Estimates, from a fitted model

Columns: ML-estimated mean atomic volume [Å³]; ML-estimated bulk modulus [GPa]; ML-estimated enthalpy of formation from the elements [eV per atom]; ML-estimated θ_D [K]; ML-estimated hardness [GPa]
Zr3Ir5, 16.7 244 -0.79 300 10.0
Cd12Pt17(B4O29)2 (P-4), 11.3 170 -1.25 350 8.4
CaH3C2SBr3Mn4, 16.5 38.2 -0.77 270 2.47
Cs3Li2F7, 18.6 23.7 -2.66 190 1.33
K2NaInMo3O12, 16.6 35.1 -2.11 290 2.83
Li4TbCr8, 15.4 69 0.12 340 3.35
Ca5Ga2P6, 22 60 -1.09 380 4.70
Te5Ge3, 32 19.4 -0.12 150 1.20
La8Ge4Cl7, 29 44.1 -1.92 230 2.26
LiMgH3, 9.3 41.0 -0.32 750 2.54
KZnH3, 15.2 18.0 -0.24 310 1.43
TiZrAuN, 14.5 184 -1.21 350 6.2
Zn3Sn2Ni2, 16.0 105 -0.23 310 4.70
Cu2Ge2Au, 15.3 110 -0.02 240 3.57
Tl2In3S3I2Br3, 32 19.0 -0.77 130 0.66
Cr6Cu5WSe16, 20 69 -0.57 230 3.07
NaLa3Sn4, 30 50.1 -0.75 220 2.73
BOF, 11.2 15.9 -2.82 390 5.6
GeH6BF4N3, 9.2 25.9 -1.32 360 1.82
BaPdSF, 20 66 -2.23 250 2.33
H6C5O5F2, 9.7 10.8 -0.70 280 1.32
Ba5Cr3F19 (I4cm), 15.2 52 -3.70 300 2.93
SrP3NO9, 14.2 44.3 -2.35 380 4.01
FeCd0.1Cu0.9NO, 12.2 113 -0.53 360 4.38